Predictions of a model fitted to DFT for known or invented materials (not simulated directly):

Crystal, Space group, System, Functional, Remark, Result
Bi2Cu2O5(100) surface, P21/m, from the bulk band edges, ML-DFT-HSE06, -, VBM depth below vacuum 5.42 eV
SnPd(02-21) surface, R-3m, -, ML-r2SCAN+rVV10, -, specific surface energy 1.24 J/m^2
Sc6AsO12, R-3, -, ML-DFT-r2SCAN, without LO-TO splitting, highest-frequency Γ mode without LO–TO splitting 718 cm^-1
Ba0.5Pb0.5Hf0.75Ti0.25O3–La0.5Y0.5ScO3 heterointerface grown on LaAlO3(001), -, -, an ML model of a dielectric-dependent hybrid + spin-orbit coupling, this method failed a lab check, E_v(first layer) - E_v(second layer) 0.74 eV
a-Si0.49Mg0.3B0.21O0.623N0.648, -, -, ML-r2SCAN+rVV10, a learned potential made the glass, density ρ 2.70 g/cc
La3B2(010) surface, Pm, -, ML-DFT-r2SCAN, -, E_vac − E_F 2.62 eV
Sr4Ca, C2/m, -, ML-DFT-r2SCAN, -, G-modulus 6.0 GPa
amorphous 73SiO2–27ZrO2 (mol%), -, -, ML-DFT-r2SCAN, a learned potential made the glass, static dielectric constant ε_0 6.35
Y2PbSi2Se8, Cc, -, ML-DFT-r2SCAN, -, high-frequency dielectric constant 7.06
CdMg4O5, I-4m2, (100) surface, ML-DFT-r2SCAN, -, specific surface energy 1.24 J/m^2
V2PdS5, C2/m, -, ML-DFT-r2SCAN, -, plasma energy 1.15 eV
Ca2SnMnTe4, R-3m, (0001) surface, ML-DFT-r2SCAN, -, specific surface energy 0.27 J/m^2
TiV5W6, Immm, (101) surface, ML-DFT-PBEsol, -, specific surface energy 3.38 J/m^2
Ga3ThLi12SrBr21, C2, -, ML-DFT-HSE06, -, predicted electronic band gap 3.52 eV
a-As14Se75In11, -, -, ML-DFT-r2SCAN, a learned potential made the glass, static dielectric constant ε_0 13.2
Y10C3S4N3(131) surface, Cmmm, -, an ML model of the study of adsorption in HSE06+D4 (starting from r2SCAN's structures), -, HSE06-D4 E_ad of H -0.95 eV